# Approximate values from a learned model for possibly hypothetical materials (not simulated directly)

According to ML-r2SCAN+rVV10 with HSE06 band edges, Pnma BaCl2(001) on P63/m Si3N4(11-20) has a barrier height for electrons going from Si₃N₄ to BaCl₂ of -1.21 eV.

According to ML-r2SCAN+rVV10 with HSE06 band edges, cubic CsCl (110)/GaInN₂ (100) (Pmc2₁) [wurtzite (11-20)] has a barrier height for electrons going from GaInN₂ to CsCl of 2.25 eV.

According to ML-r2SCAN+rVV10 with HSE06 band edges, orthorhombic LaGaO₃ (001)/cubic PbSe (111) has a barrier height for electrons going from PbSe to LaGaO₃ of 2.09 eV.

At the ML-r2SCAN+rVV10 with HSE06 band edges level, Fm-3m SrTe(100) on R-3 NiTiO3(10-14), fit 2 shows a barrier height for electrons going from NiTiO₃ to SrTe of 0.40 eV.